Estimates, from a fitted model

# ML-estimated lattice thermal conductivity [W m⁻¹ K⁻¹]
CuPbS2 2.0
Ba2CdSb2 (P63/mmc) 0.8
CoSi0.9Ge0.1 6.8
CdAg2GeTe4 (I-42m, #121) 0.68
K4Ag6Sn3Pd2O10 1.3
CoGa0.95Ce0.05 6.8
SrLa2Zn2 2.1
Cu0.01Bi2S2.88Te0.12 0.76
Cd0.67Hg0.33Se 1.2
Na0.8Tl0.2InTe2 0.40
AgLuSe2 0.9
Eu2TiFe4BrN5 5.8
SnBiO3 2.7
Bi2TeCl 0.77
K0.8Na0.2CaFe4As4 (P4/mmm, #123) 3.4
In27Gd7Ni5Rh9 2.2